# Surrogate-model predictions for materials that may not exist

Fm-3m Ag(100)/Pnma GeSe(001)
functional: ML-r2SCAN+rVV10 with HSE06 band edges
remark: this method failed a lab check
electron barrier height: 0.8 eV

Fm-3m Co(111)/Fd-3m Ge(100)
functional: ML-r2SCAN+rVV10 with HSE06 band edges
remark: this method failed a lab check
electron barrier height: 0.6 eV

Fm-3m Al(110)/Pmc2_1 InGaN2(110) [wurtzite (10-10)]
functional: ML-r2SCAN+rVV10 with HSE06 band edges
remark: this method failed a lab check
electron barrier height: -0.3 eV

P6_3/mmc Mg(0001)/Fm-3m LiBr(100)
functional: ML-r2SCAN+rVV10 with HSE06 band edges
remark: this method failed a lab check
electron barrier height: 2.7 eV

Fm-3m Au(110)/C2/m As2Te3(100)
functional: ML-r2SCAN+rVV10 with HSE06 band edges
remark: this method failed a lab check
electron barrier height: 0.1 eV

R-3m PtCoO2(01-12)/Fm-3m PbTe(100)
functional: ML-r2SCAN+rVV10 with HSE06 band edges
remark: this method failed a lab check
electron barrier height: -0.2 eV

Fm-3m Ca(110)/C2/m NiPS3(001)
functional: ML-r2SCAN+rVV10 with HSE06 band edges
remark: this method failed a lab check
electron barrier height: 1.0 eV

Pm-3m MgAu(110)/P6_3/mmc SrIn2P2(0001)
functional: ML-r2SCAN+rVV10 with HSE06 band edges
remark: this method failed a lab check
electron barrier height: 1.0 eV

P6/mmm CoSn(0001)/Pnma Ca3AsN(100)
functional: ML-r2SCAN+rVV10 with HSE06 band edges
remark: this method failed a lab check
electron barrier height: 1.3 eV

Pm-3m PdCu3(110)/C2/c Bi2Ti4O11(100)
functional: ML-r2SCAN+rVV10 with HSE06 band edges
remark: this method failed a lab check
electron barrier height: 0.6 eV

P4/mbm Mo3B2(201)/P-3m1 CaMg2N2(0001)
functional: ML-r2SCAN+rVV10 with HSE06 band edges
remark: this method failed a lab check
electron barrier height: 2.1 eV

P-6m2 ZrTe(10-10)/P-3m1 La2O3(0001), fit 3
functional: ML-r2SCAN+rVV10 with HSE06 band edges
remark: this method failed a lab check
electron barrier height: 3.2 eV